Learned estimates of DFT results.

At the ML-r2SCAN, quasi-harmonic to first order level, NaMg3Hg2 (Pmma) shows a r²SCAN orientation-averaged coefficient of linear thermal expansion at 300 K of 26 ppm/°C. At the ML-r2SCAN+rVV10 level, an orthorhombic Pd3Te2 (010)/rock-salt NaI (100) junction (remark: this method failed a lab check) shows a work of interfacial separation of 0.5 J/m^2. According to ML-DFT (r2SCAN), the (100) surface of AgGaSiSe4 (I-4) has an ionization potential of 6.1 eV. At the ML-HSE06 + spin-orbit coupling level, the HgZnS (Hg content 68.75%)/GaAs heterojunction grown on GaAs(001) (remark: this method failed a lab check) shows a valence band offset ΔEv (positive if lower in the second layer) of -0.7 eV. According to ML-r2SCAN+rVV10, Ga–Zr–Sb–S glass (18 at.% Ga, 15 at.% Zr, 13 at.% Sb and 54 at.% S) (remark: a learned potential made the glass) has a ρ of 4.1 g cm⁻³. At the ML-r2SCAN+rVV10 level, Ga4B2Sb3Se12 (Cm) shows an average electron effective mass of 0.8 mₑ. According to ML-r2SCAN, quasi-harmonic to first order, Ca2La (Cmcm) has a r²SCAN orientation-averaged coefficient of linear thermal expansion at 300 K of 17 ppm/°C. According to an ML model of the study of a defect (r2SCAN, against HSE06's band edges), a Si dopant on an Al site in Zn2AlO2N (Cmc2_1) (remark: further charges may be stable) has a defect formation energy at mid-gap under the most favorable growth conditions of -0.6 eV. At the ML model of the study of adsorption in HSE06 (starting from r2SCAN's structures) level, HfAuAl2(111) surface (P4/mmm) shows a HSE06 adsorption energy of COOH of -1.8 eV. According to ML-r2SCAN+rVV10 with HSE06 band edges, a V (110) coating on TeO2 (101) has an electron Schottky barrier of 1.6 eV. At the ML model of a dielectric-dependent hybrid + spin-orbit coupling level, the β-Al0.25In0.25Ga1.5O3/β-Al1.5In0.25Ga0.25O3 heterojunction grown on β-Al1.5In0.5O3(010) (remark: this method failed a lab check) shows a conduction band offset ΔEc (positive if lower in the first layer) of 1.0 eV. At the ML-r2SCAN+rVV10 with HSE06 band edges level, tetragonal AlInAs2 (100) [zincblende (110)]/monoclinic Nb2O5 (001) shows a valence band offset ΔEv (positive if lower in the substrate) of 3.4 eV. At the ML-DFT (r2SCAN) level, Mg3PdAu4 (P4/mmm) shows an E_form of -0.5 eV atom⁻¹. According to ML-DFT (r2SCAN), FeB4 on Si(110), with segregated Ag has an interfacial energy of 1.4 J/m^2. At the ML-r2SCAN+rVV10 level, the neutral Te vacancy in Ba2Sr2Sb2Te (R-3m) (Te-rich limit) shows a formation energy of 4.6 eV. According to ML-HSE06 + spin-orbit coupling, the AlGaN (Al content 6.25%)/In0.0625Al0.1875Ga0.75N heterojunction grown on Al0.1875Ga0.8125N(10−10) (remark: this method failed a lab check) has a valence band offset ΔEv (positive if lower in the second layer) of 0.0 eV. At the ML model of a dielectric-dependent hybrid + spin-orbit coupling level, the SrTi0.25Ge0.75O3/AgNbO3 heterojunction grown on BiAlO3(001) (remark: this method failed a lab check) shows a valence band offset ΔEv (positive if lower in the second layer) of -1.0 eV. According to ML-r2SCAN+rVV10, C16H14O2 (P2_1) has an average electron effective mass of 5 mₑ. At the ML-r2SCAN+rVV10 with HSE06 band edges level, a CoAl (110) coating on Sr-terminated SrSnO3 (010) shows an electron Schottky barrier of 0.2 eV. According to ML-DFT (r2SCAN), TaW4(130) surface (I4/m) has a surface energy per unit area of 3.7 J/m^2. At the ML-r2SCAN+rVV10 level, a L12 VRh3 (100)/tetragonal Ni3P (100) junction, lattice match 2 (remark: this method failed a lab check) shows a work of interfacial separation of 4.4 J/m^2. According to ML-r2SCAN+U, H2Mn3Si3O10 (C2/c) has an incompressibility of 97 GPa. According to ML-HSE06 + spin-orbit coupling, GaAs0.1875Sb0.8125/Hg0.5Zn0.5S on Ge(110) (remark: this method failed a lab check) has a conduction band offset ΔEc (positive if lower in the first layer) of -0.6 eV. At the ML model of a learned potential level, Ga–Ge–Se glass (8 at.% Ga, 27 at.% Ge and 65 at.% Se) shows a ρ of 4.2 g cm⁻³.